# Approximate values from a learned model for known or invented materials

compound & theory & remark & Schottky barrier Φn [eV] \\
\hline
monolayer antimonene on Tl(10-10) & ML-r²SCAN+rVV10 with HSE06 band edges & this method failed a lab check & 0.58 \\
monolayer SnSe on Os(10-10) & ML-r²SCAN+rVV10 with HSE06 band edges & this method failed a lab check & 0.55 \\
ML MoSe2/TaS2 & ML-r²SCAN+rVV10 with HSE06 band edges & this method failed a lab check & 1.77 \\
ML Bi2Te3/Pt3Sn(111) & ML-r²SCAN+rVV10 with HSE06 band edges & this method failed a lab check & -0.49 \\
ML ZrS3/Rh(111) & ML-r²SCAN+rVV10 with HSE06 band edges & this method failed a lab check & 0.34 \\
monolayer MoSi2N4 on TiSe2 & ML-r²SCAN+rVV10 with HSE06 band edges & this method failed a lab check & 1.79 \\
ML WS2/Nb(110) & ML-r²SCAN+rVV10 with HSE06 band edges & this method failed a lab check & 0.78 \\
ML ZrNCl/VN(100) & ML-r²SCAN+rVV10 with HSE06 band edges & this method failed a lab check & 0.09 \\
monolayer α-In2Se3 (tetrahedral In down) on TiC(100) & ML-r²SCAN+rVV10 with HSE06 band edges & this method failed a lab check & 0.55 \\
ML HfS2/Sb(01-12) & ML-r²SCAN+rVV10 with HSE06 band edges & this method failed a lab check & 0.25 \\
ML GaSe/VTe2 & ML-r²SCAN+rVV10 with HSE06 band edges & this method failed a lab check & 1.42 \\
monolayer Sb2Te3 on Ti3C2Cl2 & ML-r²SCAN+rVV10 with HSE06 band edges & this method failed a lab check & 0.16 \\
ML HfS2/Ta(110) & ML-r²SCAN+rVV10 with HSE06 band edges & this method failed a lab check & 0.50 \\
ML WSSe (Se side down)/Tl(10-10) & ML-r²SCAN+rVV10 with HSE06 band edges & this method failed a lab check & 0.59 \\
ML ZrSe3/VS2 & ML-r²SCAN+rVV10 with HSE06 band edges & this method failed a lab check & 0.90 \\
ML PbI2/1T-TaSe2 & ML-r²SCAN+rVV10 with HSE06 band edges & this method failed a lab check & 0.73 \\
ML PdSe2/CoSi2(111) & ML-r²SCAN+rVV10 with HSE06 band edges & this method failed a lab check & 1.02 \\
ML phosphorene/Tl(0001) & ML-r²SCAN+rVV10 with HSE06 band edges & this method failed a lab check & 0.29 \\
ML PtSe2/Cr(110) & ML-r²SCAN+rVV10 with HSE06 band edges & this method failed a lab check & 1.24 \\
ML PtSe2/As(0001) & ML-r²SCAN+rVV10 with HSE06 band edges & this method failed a lab check & 0.42 \\
ML HfS2/TiTe2 & ML-r²SCAN+rVV10 with HSE06 band edges & this method failed a lab check & 0.29 \\
ML MoTe2/AuIn2(111) & ML-r²SCAN+rVV10 with HSE06 band edges & this method failed a lab check & 0.53 \\
ML antimonene/TiC(100) & ML-r²SCAN+rVV10 with HSE06 band edges & this method failed a lab check & 0.86 \\
ML GeSe/Au(100) & ML-r²SCAN+rVV10 with HSE06 band edges & this method failed a lab check & 1.00 \\
ML GaTe/Sc(0001) & ML-r²SCAN+rVV10 with HSE06 band edges & this method failed a lab check & 0.90 \\
ML α-In2Se3 (octahedral In down)/Pt3Sn(111) & ML-r²SCAN+rVV10 with HSE06 band edges & this method failed a lab check & -0.31 \\
ML MoTe2/WSi2(110) & ML-r²SCAN+rVV10 with HSE06 band edges & this method failed a lab check & 0.55 \\
ML Bi2Te3/As(01-12) & ML-r²SCAN+rVV10 with HSE06 band edges & this method failed a lab check & -0.53 \\
ML phosphorene/PtTe2 & ML-r²SCAN+rVV10 with HSE06 band edges & this method failed a lab check & 0.53 \\
ML MoSe2/ZrSiSe & ML-r²SCAN+rVV10 with HSE06 band edges & this method failed a lab check & 1.19 \\
monolayer BiOI on Pd(100) & ML-r²SCAN+rVV10 with HSE06 band edges & this method failed a lab check & -0.24 \\
ML GaTe/In(101) & ML-r²SCAN+rVV10 with HSE06 band edges & this method failed a lab check & 0.41 \\